Pd8Bi2As (Cm); ML-HSE; estimated band gap: 0.00 eV